Approximate values: calculated results with some random noise added.

We consider the Ge/Si(001) heterostructure with an interfacial Ge or Si atom replaced by N (1.69×10¹⁴ cm⁻²) (remark: another sort of site lies lower), for which the approximate r²SCAN interface segregation energy E_seg with respect to bulk Ge is -0.45 eV.
In this work, the minimum segregation energy for Cu in Ta at 800 K at the approximate r²SCAN level is about -1.4 eV.
In approximate r2SCAN+rVV10 with HSE06 band edges, the VBO (bottom layer − the top layer) associated with InOCl on MoSSe (remark: this method failed a lab check: barrier for holes) is about 3.18 eV.
This section concerns the interface of AlSb with In₀.₁₂₅Al₀.₀₆₂₅Ga₀.₈₁₂₅Sb, (001) orientation, at the in-plane lattice constant of GaSb, whose VBO (first layer − the second layer) in approximate HSE06+SOC is -0.36 eV.
The band offset shift (Si₀.₅Ge₀.₅ − Ge) that approximate r²SCAN assigns to Sn substituting for Ge or Si at the interface between Si₀.₅Ge₀.₅ and the Ge(001) substrate (0.78×10¹⁴ cm⁻²) (remark: the alloy is an ordered stand-in) is about 0.0 eV.
In the case of diffusion of the Zn_Al-V_Al complex in cubic Al (Fm3̄m, #225, fcc), the vacancy formation energy E_f from approximate r²SCAN is 1.2 eV.
With exchange and correlation described by approximate r2SCAN with HSE06 band edges, the Schottky barrier Φ_p for Cr₃Si on top of Si(110), with segregated Ga (remark: this method failed its lab check) is about 0.86 eV.
Property: CBO (top layer − the bottom layer); system: 1L-CH/1L-CaFI; approximate r2SCAN+rVV10 with HSE06 band edges value: 0.90 eV.
For the E_b (positive if bound) for neutral pair from neutral constituents for P-site S complexed with P-site N in cubic GaP, the approximate HSE value is 0.59 eV.
Approximate r2SCAN+rVV10 with HSE06 band edges predicts the Schottky barrier Φ_n for the α-Al(110)/tetragonal Bi₂O₂Se(103) interface (remark: this method failed a lab check: a barrier's change between two metals on one substrate) to be about -0.8 eV.
The table lists the approximate HSE metastable (−3/−2) charge transition level below the CBM for an O interstitial complexed with Si-site Ga in 4H-SiC as 1.60 eV.
Modelling the Ge/Si(001) heterostructure with an interfacial Ge or Si atom replaced by In (1.69×10¹⁴ cm⁻²) with approximate HSE, one finds that the interface segregation energy E_seg with respect to bulk Ge is 0.04 eV.
The interface segregation energy E_seg with respect to bulk Si obtained with approximate r²SCAN for Al in place of Ge or Si at the interface of Si on Si0.75Ge0.25(001) (1.66×10¹⁴ per cm²) (remark: the alloy is an ordered stand-in) is -0.17 eV.
